1. Au3HSe2O8 in P-1, No. 2: ML-r2SCAN shifted to the HSE06 gap onset of direct absorption at 10 per μm 3.13 eV
2. K5Pr4Si4O16F in I-4, No. 82: ML-r2SCAN shifted to the HSE06 gap onset of direct absorption at 10 per μm 7.20 eV